Machine-learning estimates, not calculations

estimated HSE06 predicts that the In-on-Al substitution next to P substituting for N in wurtzite AlN has a defect-pair binding energy for In_Al(0) + P_N(+3) → In_Al–P_N(+3) of 0.5 eV.